| Compound | Functional | Energy per unit area to separate the interface into unrelaxed slabs [J/m²] |
|---|---|---|
| 1L Bi2Se3/AuIn2(111) interface | ML-r2SCAN+rVV10 | 0.50 |
| 1L MoSe2/Cr(100) interface | ML-r2SCAN+rVV10 | 2.11 |
| 1L WS2/In(001) interface | ML-r2SCAN+rVV10 | 0.38 |
| 1L HfS2/Ag(111) interface | ML-r2SCAN+rVV10 | 0.74 |
| 1L WSe2/Fe(110) interface | ML-r2SCAN+rVV10 | 1.19 |
| monolayer SnS2 on Ru(0001) | ML-r2SCAN+rVV10 | 6.29 |
| monolayer arsenene on Pb(111) | ML-r2SCAN+rVV10 | 0.41 |
| 1L WSi2N4/ZrSiS interface | ML-r2SCAN+rVV10 | 0.32 |
| 1L ZrS3/graphite interface | ML-r2SCAN+rVV10 | 0.32 |
| 1L PtS2/Zn(10-10) interface | ML-r2SCAN+rVV10 | 0.51 |
| monolayer SnSe on Au(100) | ML-r2SCAN+rVV10 | 1.02 |
| 1L PtSe2/Ti(0001) interface | ML-r2SCAN+rVV10 | 3.93 |